Machine-learning estimates, not calculations

Task: estimate the surrogate DFT-HSE06 result for the Se_O–Se_O center in rutile tin dioxide (remark: shallow levels aren't counted).
Answer: (+4/+2) level relative to the valence band maximum 0.6 eV

Task: estimate the estimated DFT-HSE06 result for Ag on Al's site next to Be on Al's site in α-Al2O3 in R-3c (remark: shallow levels aren't counted).
Answer: (+2/+1) level relative to the valence band maximum 0.2 eV

Task: estimate the surrogate DFT-HSE06 result for the F_S–C_S center in cubic zinc sulfide (remark: shallow levels aren't counted).
Answer: (+1/0) level relative to the valence band maximum 0.66 eV

Task: estimate the surrogate DFT-HSE06 result for As on Te's site next to K on Cd's site in zinc-blende CdTe in F-43m (remark: shallow levels aren't counted).
Answer: acceptor ionization energy (0/−1) 0.67 eV

Task: estimate the ML-estimated DFT-HSE06 result for Cr on Si's site next to a vacancy of Si in 4H-SiC in P63mc (remark: shallow levels aren't counted).
Answer: (−3/−4) level relative to the valence band maximum 3.04 eV

Q: What does surrogate DFT-HSE06 give for the In_Si–Ga_Si center in beta-silicon nitride in P6₃/m (remark: shallow levels aren't counted)?
A: The acceptor ionization energy (0/−1) is 0.62 eV.

Q: What does surrogate DFT-HSE06 give for the Cuᵢ–C_S center in 2H-tungsten disulfide in P6₃/mmc (remark: shallow levels aren't counted)?
A: The acceptor ionization energy (0/−1) is 0.46 eV.

Q: What does ML-predicted DFT-HSE06 give for Bi on Si's site next to interstitial vanadium (V, which isn't a vacancy) in diamond cubic Si in Fd-3m (remark: shallow levels aren't counted)?
A: The (+1/0) level relative to the valence band maximum is 0.81 eV.

Q: What does estimated DFT-HSE06 give for F on O's site next to Se on O's site in MgO in Fm-3m (remark: shallow levels aren't counted)?
A: The (+3/+2) level relative to the valence band maximum is 0.42 eV.

Task: estimate the estimated DFT-HSE06 result for As on Ga's site next to Zr on Ga's site in zinc-blende GaAs in F-43m (remark: shallow levels aren't counted).
Answer: (+2/+1) level relative to the valence band maximum 0.43 eV

Task: estimate the ML-estimated DFT-HSE06 result for the Sr_Si–Na_Hf center in hafnon (hafnium silicate) (remark: shallow levels aren't counted).
Answer: acceptor ionization energy (0/−1) 1.33 eV

Q: What does ML-DFT-HSE06 give for the Mnᵢ–Re_In center in InGaZnO₄ (IGZO) in P2/m (alloy in an ordered configuration) (remark: shallow levels aren't counted)?
A: The (+1/0) level relative to the valence band maximum is 2.94 eV.